# Estimates from a network trained on simulations for known or invented materials

Calculations on K9In5Bi6Rh6S30 (Cm, No. 8) with ML-HSE06 yield a predicted band gap of 2.00 eV.
With ML-r2SCAN, we obtain for a hafnium/AlGaN2(000-1) stack an interface energy of -2.82 J/m².